Estimates for ideal, clean interfaces

Q: What does ML-r²SCAN+rVV10 give for C2/m Gd3BiO3(100) on a Fm-3m K2Te(110) substrate?
A: The work of separation is 0.72 J m⁻².

Q: What does ML-r²SCAN+rVV10 give for Fm-3m Au(110) on a P63/mmc Ti(10-11) substrate?
A: The work of separation is 4.06 J m⁻².

Q: What does ML-r²SCAN+rVV10 give for P-62m Pt2Ge(10-11) on Pm-3m Ni3Ge(100)?
A: The work of separation is 4.16 J m⁻².

Q: What does ML-r²SCAN+rVV10 give for P6/mmm LaZn5(10-10) on Pmmn Cu3Al(021)?
A: The work of separation is 2.97 J m⁻².

Q: What does ML-r²SCAN+rVV10 give for Im-3m K(110) on Cmc21 Si2N2O(110) (remark: this method failed a lab check: work of separation)?
A: The work of separation is 1.06 J m⁻².

Task: estimate the ML-r²SCAN+rVV10 result for I-42m Cu2WS4(001) on a Pnma Sb2S3(100) substrate.
Answer: work of separation 0.21 J m⁻²

Task: estimate the ML-r²SCAN+rVV10 result for Fm-3m Au(110) on a P6/mmm HfB2(10-11) substrate.
Answer: work of separation 2.89 J m⁻²

Q: What does ML-r²SCAN+rVV10 give for P4/mbm V3B2(100) on P-421c Pd4Se(100)?
A: The work of separation is 4.99 J m⁻².

Q: What does ML-r²SCAN+rVV10 give for Pm-3m YB6(110) on I4/mmm ZrAl3(001)?
A: The work of separation is 2.71 J m⁻².

Task: estimate the ML-r²SCAN+rVV10 result for Pnnm NiSb2(010) on a R-3m RbNdS2(10-14) substrate (remark: this method failed a lab check: work of separation).
Answer: work of separation 0.41 J m⁻²

Task: estimate the ML-r²SCAN+rVV10 result for Fm-3m InTe(100) on a Pm-3m HoTl(110) substrate.
Answer: work of separation 1.32 J m⁻²

Q: What does ML-r²SCAN+rVV10 give for P63/mmc Pt2B(0001) on F-43m BN(110) (remark: this method failed a lab check: work of separation)?
A: The work of separation is 1.37 J m⁻².

Task: estimate the ML-r²SCAN+rVV10 result for Pm-3m HoHg(100) on P-31c Ti6O(0001).
Answer: work of separation 3.25 J m⁻²

Q: What does ML-r²SCAN+rVV10 give for P4mm PbTiO3(100) on Cmc21 K2Se3(110)?
A: The work of separation is 0.52 J m⁻².

Task: estimate the ML-r²SCAN+rVV10 result for P-6m2 MoC(10-10) on I4/mmm Pa(110).
Answer: work of separation 5.32 J m⁻²

Q: What does ML-r²SCAN+rVV10 give for Pnma YCuS2(100) on an I-42m Cu2HgSiTe4(001) substrate?
A: The work of separation is 0.49 J m⁻².